Surrogate-model predictions

baddeleyite-type HfO₂, Co interstitial neighboring Si substituting for Hf by ML-predicted HSE06 hybrid DFT => Eb for (Si_Hf-Coᵢ)⁻² from Si_Hf⁻² + Coᵢ⁰ (> 0 is attractive) 1.2 eV
wurtzite GaN (space group P6₃mc), Na interstitial neighboring Si substituting for N by surrogate HSE06 hybrid DFT => Eb for (Si_N-Naᵢ)⁰ from Si_N⁻¹ + Naᵢ⁺¹ (> 0 is attractive) 0.73 eV